ML estimates for possibly hypothetical materials (not first-principles results)

We ran ML-r2SCAN on amorphous Si0.55Y0.23K0.22O1.56 (remark: a learned potential made the glass) and found that its ε_s is 7.8.
We ran ML-r2SCAN on Li2TiSe3 in C2/m and found that its estimated electronic band gap is 0.76 eV.
We ran ML-r2SCAN on the (10-1) face of Te2Mo2WS3 in Pm and found that its work function is 4.84 eV.
We ran ML-r2SCAN with HSE06's shift on amorphous In0.88Si0.12 (remark: a learned potential made the glass; this method failed a lab check) and found that its estimated optical gap E_opt from Tauc extrapolation is 0.94 eV.
When a neutral S vacancy in Ba2SnSe2S2 in P21/m (S-rich) is calculated with ML-r2SCAN+rVV10, the formation energy is 1.86 eV.
When a trigonal La2O3(0001)/MgS(100) junction is calculated with ML-r2SCAN+rVV10 (remark: this method failed a lab check), the work of separation W_sep is 0.92 J m-2.
We ran ML-HSE06 on substitutional Al on the Mg site in ordered MgSe0.8Te0.2 in Immm (remark: further charges may be stable) and found that its (+/0) CTL above the VBM is 1.73 eV.
When amorphous Ba0.67Ge0.27In0.06O1.3 is calculated with ML-r2SCAN+rVV10 (remark: a learned potential made the glass), the formation energy per atom (E_form) is -2.66 eV atom⁻¹.
We ran ML-r2SCAN and r2SCAN+rVV10 on SnPbSe2 in Cmc2_1 and found that its total (electronic + ionic) dielectric constant is 42.0.
We ran ML-r2SCAN+rVV10 with HSE06 band edges on Pnma La2TiO5(001) on C2/m As2Te3(100) and found that its ΔE_v (La2TiO5 relative to As2Te3) is -1.60 eV.
When hexagonal ZnSe(10-10) with a Mg2GeO4(110) overlayer is calculated with ML-r2SCAN+rVV10 with HSE06 band edges, the ΔE_v (Mg2GeO4 relative to ZnSe) is -2.58 eV.
When Pd(001) on a C(111) (diamond type) substrate is calculated with ML-r2SCAN+rVV10 (remark: this method failed a lab check), the work of separation W_sep is 2.24 J m-2.
When amorphous Li0.81Pb0.19O0.59 is calculated with ML-r2SCAN with HSE06's shift (remark: a learned potential made the glass; this method failed a lab check), the estimated optical gap E_opt from Tauc extrapolation is 3.20 eV.
When CsRbLiAsS4 in P4/mmm is calculated with ML-r2SCAN+rVV10, the formation energy is -1.05 eV atom⁻¹.
When Fe2AlVO6 in Pna2_1 is calculated with ML-r2SCAN+U, the estimated electronic band gap is 1.16 eV.
We ran ML-r2SCAN+rVV10 on AgMg(110) on a β-YF3-type YF3(001) substrate (remark: this method failed a lab check) and found that its work of separation W_sep is 0.86 J m-2.
We ran ML-HSE06 on Ta on Ca's site in CaTaO3F in P-1 (remark: further charges may be stable) and found that its (+/0) CTL above the VBM is 5.12 eV.
We ran ML-r2SCAN on Cs2SmYS4 in Pmma and found that its electron effective mass m* is 0.53 m_e.
When Ta with Re in solid solution (450 K) is calculated with ML-r2SCAN, the Gibbs free energy of grain boundary segregation is -0.17 eV.
We ran ML-r2SCAN+rVV10 on amorphous B63Ta37 oxide (remark: a learned potential made the glass) and found that its density (d) is 4.59 g/cm3.
When single-layer ZrNCl supported on NbC(100) is calculated with ML-r2SCAN+rVV10, the unrelaxed interfacial cleavage energy is 0.64 J m-2.
When Ti(0001) on a CrB-type TaB(111) substrate is calculated with ML-r2SCAN+rVV10 (remark: this method failed a lab check), the work of separation W_sep is 5.03 J m-2.
We ran ML-r2SCAN on YPaZr2O8 in I-4 (remark: without LO-TO splitting) and found that its highest optical phonon frequency at Γ is 688 cm^-1.
When amorphous Si24Sb15S45As16 is calculated with ML-r2SCAN+D3 (remark: a learned potential made the glass), the formation energy per atom (ΔE_f) is -0.36 eV atom⁻¹.
We ran ML-r2SCAN on Gd4Hf3O12 in P-1 (remark: without LO-TO splitting) and found that its highest optical phonon frequency at Γ is 711 cm^-1.
When the (0001) surface of Y2Cr2AgMo3C4 in P3 is calculated with ML-r2SCAN, the work function is 3.62 eV.
We ran ML-r2SCAN on HfV deposited on a-HfSiO4 (remark: a learned potential made the glass; this method failed a lab check) and found that its effective work function (EWF) is 3.94 eV.
We ran ML-r2SCAN+rVV10 on a ZrOS(100)/LiOH(001) junction (remark: this method failed a lab check) and found that its work of separation W_sep is 1.10 J m-2.
When a neutral Cd vacancy in MgCdSi2As4 in I-4 (Cd-rich) is calculated with ML-r2SCAN, the formation energy is 2.75 eV.
When Ca14Ga8Ge3 in R-3 is calculated with ML-r2SCAN, the shear modulus is 25.3 GPa.
We ran ML-r2SCAN on Cu3La deposited on a-SiO2 (remark: a learned potential made the glass; this method failed a lab check) and found that its effective work function (EWF) is 3.22 eV.
When Bi(0001) on CoSi2(110) (fluorite structure) is calculated with ML-r2SCAN+rVV10 (remark: this method failed a lab check), the work of separation W_sep is 1.10 J m-2.